Approximate values: calculated results with some random noise added.

The value we adopt for the approximate r²SCAN binding energy of the complex for Cl_{O}^1+ + N_{O}^0 ⇌ (Cl_{O}–N_{O})^1+ (isolated defects minus complex) of N substituting for O next to Cl substituting for O in β-Ga2O3 (#12) is about -0.35 eV.
For Sn substituting for Ga next to F substituting for N in wurtzite GaN, approximate r²SCAN gives the binding energy of the complex for F_{N}^2+ + Sn_{Ga}^1+ ⇌ (F_{N}–Sn_{Ga})^3+ (isolated defects minus complex) as -1.24 eV.
For a system consisting of Ga substituting for Al next to B substituting for Al in 2H-AlN, the approximate HSE binding energy of the complex for B_{Al}^1+ + Ga_{Al}^0 ⇌ (B_{Al}–Ga_{Al})^1+ (isolated defects minus complex) is about -0.22 eV.
If approximate PBE0 is used for a N vacancy defect next to an Al vacancy defect in wurtzite AlN (remark: v_Al can rearrange into a lower defect), the resulting binding energy of the complex for Vac_{Al}^0 + Vac_{N}^1+ ⇌ (Vac_{Al}–Vac_{N})^1+ (isolated defects minus complex) is about 2.71 eV.
For reference, the approximate HSE binding energy of the complex for Ti_{Si}^0 + C_{i}^0 ⇌ (Ti_{Si}–C_{i})^0 (isolated defects minus complex) for a native C interstitial next to Ti substituting for Si in 4H-SiC (#186) is 1.47 eV.
Density functional theory with approximate PBE0 puts the binding energy of the complex for C_{Al}^1+ + H_{i}^1+ ⇌ (C_{Al}–H_{i})^2+ (isolated defects minus complex) for C on Al's site next to interstitial H in α-Al2O3 (R-3c) (remark: C_Al–H_i(+2) may not be converged) at about 1.45 eV.
Based on approximate r²SCAN, the binding energy of the complex for Ca_{Zr}^0 + La_{Zr}^1- ⇌ (Ca_{Zr}–La_{Zr})^1- (isolated defects minus complex) for La substituting for Zr next to Ca substituting for Zr in monoclinic ZrO2 (remark: the host may rearrange around Ca_Zr–La_Zr(-1); the host may rearrange around Ca_Zr(0)) is estimated at about 0.82 eV.
Checked the approximate HSE binding energy of the complex for N_{O}^0 + N_{O}^1+ ⇌ (N_{O}–N_{O})^1+ (isolated defects minus complex) for N on O's site next to N on O's site in α-quartz GeO2 (P3121) and got about 2.9 eV.
Estimated binding energy of the complex for EF = Ev + Eg/2 (isolated defects minus complex) for C on O's site next to N on O's site in HfZrO4 (Pc, an ordered alloy) (remark: the host may rearrange around C_O(+4); a level of C_O–N_O may be missing) (approximate HSE): about 2.61 eV.
Within the approximate r²SCAN approximation, the binding energy of the complex for N_{O}^4+ + Vac_{Y}^0 ⇌ (N_{O}–Vac_{Y})^4+ (isolated defects minus complex) for an Y vacancy defect next to N substituting for O in cubic Y2O3 (#206) takes the value about 4.71 eV.
